formula & symmetry & case & functional & E$_{vac}$ − E$_{VBM}$ [eV] \\
\hline
Cs$_2$K$_3$NbS$_4$ (0001) & P6$_3$/mmc & - & ML-r2SCAN meta-GGA & 1.70 \\
SrMnGeO4 & Imma & (110) surface & ML-r2SCAN meta-GGA & 3.52 \\